Estimated by a model fitted to DFT

Within ML-r2SCAN+rVV10, fcc Au(110) on a cubic SrPd<sub>2</sub>(110) substrate is found to have a work of separation of 2.5 J m-2.
Within ML-r2SCAN+rVV10, P63/mcm Zr5Si3(0001) on P63/mcm Hf5Ge3(0001) is found to have a work of separation of 4.47 J m-2.
cubic VH<sub>2</sub>(110) on a cubic Laves phase HfMo<sub>2</sub>(110) substrate was studied in ML-r2SCAN+rVV10, where its work of separation equals 4.4 J m-2.
tetragonal Mo<sub>5</sub>Ge<sub>3</sub>(100) on a ferroelectric orthorhombic HfO<sub>2</sub>(100) substrate was studied in ML-r2SCAN+rVV10 (remark: this method failed a lab check: work of separation), where its work of separation equals 1.57 J m-2.
Cmcm AgCuS(010) on Pnma LaAsTe(001) was studied in ML-r2SCAN+rVV10, where its work of separation equals 0.76 J m-2.
Within ML-r2SCAN+rVV10, orthorhombic InSbS<sub>3</sub>(001) on a cubic LaN(100) substrate is found to have a work of separation of 0.75 J m-2.
Within ML-r2SCAN+rVV10, orthorhombic Cu<sub>2</sub>GeTe<sub>3</sub>(101) on a cubic Rb<sub>2</sub>TeCl<sub>6</sub>(111) substrate (remark: this method failed a lab check: work of separation) is found to have a work of separation of 0.31 J m-2.
Within ML-r2SCAN+rVV10, B2 ErMg(111) on an antifluorite Na<sub>2</sub>Te(111) substrate (remark: this method failed a lab check: work of separation) is found to have a work of separation of 0.89 J m-2.